# ML estimates for real and hypothetical materials

Q: What does ML-r²SCAN+rVV10 give for AlP(110)/InI(010)?
A: The interface dipole is 0.89 eV.

Q: What does ML-r²SCAN+rVV10 give for BiO₂(100)/SnO(001)?
A: The interface dipole is 0.58 eV.

Q: What does ML-r²SCAN+rVV10 give for SrMoO₄(112)/SrF₂(110), lattice match 2?
A: The interface dipole is 1.40 eV.

Task: estimate the ML-r²SCAN+rVV10 result for GaAs(110)/NaHF₂(112̄0), lattice match 2.
Answer: interface dipole 1.46 eV

Q: What does ML-r²SCAN+rVV10 give for MgO(100)/BaHfAs₂(001) [P4/nmm]?
A: The interface dipole is 0.38 eV.

Task: estimate the ML-r²SCAN+rVV10 result for NdSF(001)/LaFeO₃(100).
Answer: interface dipole 1.07 eV

Task: estimate the ML-r²SCAN+rVV10 result for MnF₂(100)/CoCr₂O₄(110), lattice match 2.
Answer: interface dipole 0.03 eV

Task: estimate the ML-r²SCAN+rVV10 result for Fd-3m Mg2GeO4(110) on P-4m2 Ga2AsP(100) [zincblende (110)].
Answer: interface dipole 0.08 eV

Q: What does ML-r²SCAN+rVV10 give for RbCaF₃(100)/MgS(100), lattice match 2?
A: The interface dipole is -2.39 eV.

Q: What does ML-r²SCAN+rVV10 give for PtGe(011)/RbDyO₂(0001), lattice match 2?
A: The interface dipole is 3.27 eV.

Task: estimate the ML-r²SCAN+rVV10 result for AgLaOS(001)/Ba₂Ta₂O₇(010) [Cmc2₁].
Answer: interface dipole 0.38 eV

Task: estimate the ML-r²SCAN+rVV10 result for Fm-3m LiF(100) on P63/mmc LiO(0001).
Answer: interface dipole 0.65 eV